These calculated values have been blurred a little, so none is exact.

Method: approximate HSE; property: metastable charge-state transition level (0/+) under the CBM; structure: the Si_La–H_i pair in hexagonal lanthanum oxide (P-3m1, trigonal); value: 2.91 eV.
For a TiNBr/SnSe2 van der Waals heterostructure (remark: this method failed a lab check: barrier for holes), we find the approximate r2SCAN+rVV10 with HSE06 band edges barrier height for holes going from SnSe2 to TiNBr to be 0.3 eV.
Density functional theory with approximate r2SCAN with HSE06 band edges puts the p-type Schottky barrier for a film of NbCrN on ZnO (0001) (remark: this method failed its lab check) at about 2.96 eV.
With exchange and correlation described by approximate r²SCAN, the energy at the top of the highest solute-atom jump for Zn migration by the vacancy mechanism in CoSi2 (Fm-3m, fluorite-type, on Co's site, paired with a vacancy of Co) is 2.3 eV.
[approximate r²SCAN] The segregation energy relative to bulk silicon for Se substituting for Ge or Si at the Si0.5Ge0.5/Si(111) heterointerface (1.95×10¹⁴ cm⁻²) (remark: the alloy is an ordered stand-in) is about 0.1 eV.
In approximate HSE, the interface segregation energy with respect to a bulk-like site in Si0.75Ge0.25 associated with Bi substituting for Ge or Si at the Si0.75Ge0.25/Si(110) heterointerface (1.19×10¹⁴ cm⁻²) (remark: the alloy is an ordered stand-in) is 0.0 eV.
Approximate r²SCAN rigid work of separation for crystalline Ir3Pt on amorphous HfSiO4 (remark: a learned potential made the glass): 0.95 J/m².
With approximate r2SCAN+rVV10 with HSE06 band edges, the barrier height for electrons going from WSi2N4 to PbI2 for a PbI2/WSi2N4 van der Waals heterostructure is about -0.98 eV.
For the segregation energy with respect to a bulk site of tin replacing silicon at site 2 (surrounded by 2 Ti and 2 Si) in atomic plane 1 of sample 10 of an amorphous Ti0.50Si0.50 contact on silicon, approximate r2SCAN (VASP, unrelaxed, k points: 2, spin orbit: False) yields about -0.9 eV.
Property: p-type Schottky barrier; system: a film of ZrCr2 on AlGaN2 (0001) (remark: this method failed its lab check); approximate r2SCAN with HSE06 band edges value: 2.60 eV.
Modelling the Be_C–Ge_C pair in carbon (Fd-3m, cubic) with approximate HSE, one finds that the E_b (energy cost of separating the pair) for Be_C^2- + Ge_C^0 ⇌ (Be_C-Ge_C)^2- is -1.12 eV.
Result for As on N's site next to interstitial F in wurtzite GaN (P63mc) (remark: As_N–F_i can rearrange into a lower defect), approximate HSE level, metastable charge-state transition level (-/0) under the CBM: about 1.2 eV.
